| Crystal | Space group | Method | Mean hole mass in HSE06 [mₑ] |
|---|---|---|---|
| triclinic Ga₂ZrHf₂Se₈ | P1 | ML-HSE06 with spin-orbit coupling where it matters, averaged at 300 K, over all directions | 0.71 |